Predictions of a model fitted to DFT for real and hypothetical materials (not simulated directly)

ML-r2SCAN+rVV10 gives GeAsO (space group C2/m) (calculated at 300 K) a phonon thermal conductivity of the isotopically pure crystal of 14.2 W/mK.
an ML model of the study of adsorption in HSE06+D4 (starting from r2SCAN's structures) gives a (100)-oriented surface of TlScGeSe4 (space group P2/c) an energy of adsorption of CO from the D4-corrected HSE06 hybrid functional of -0.28 eV.
ML-DFT-r2SCAN gives CsTlO2 (space group I-42d) a bulk modulus B of 42.9 GPa.
ML-r2SCAN, from the Fermi surface predicts that Zr2NiTi3 (space group R-3m) has a mean intraband plasma frequency of 2.68 eV.
ML-r2SCAN+rVV10 gives Tl3Sr2PaS6 (space group P63) a formation energy from the elements of -1.54 eV per atom.
ML-r2SCAN+U predicts that Al2Fe2Cu5NO13 (space group R3) (calculated at 300 K) has a phonon thermal conductivity of the isotopically pure crystal of 7.0 W/mK.
ML-DFT-HSE06 predicts that BeZn7In8As8S8 (space group P1) has a formation energy from the elements of -0.57 eV per atom.
ML-DFT-r2SCAN predicts that SbN (antimony mononitride) (space group P-421m) has an estimated energy gap of 0.23 eV.
ML-DFT-r2SCAN predicts that a Va_Ag (q = 0) center in BaAgC (space group P21/c) (Ag-rich growth conditions) has a defect formation enthalpy ΔHf of 0.55 eV.
ML-r2SCAN+rVV10 gives Pd5P8S2 (space group P21/c) a formation energy from the elements of -0.45 eV per atom.
ML-r2SCAN+rVV10 with HSE06 band edges gives the β-gallia-type Ga2O3 (010)/Tl (0001) interface an n-SBH of 1.15 eV.
ML-r2SCAN+rVV10 gives BiNdS3 (space group R3c) a low-frequency dielectric constant of 29.9.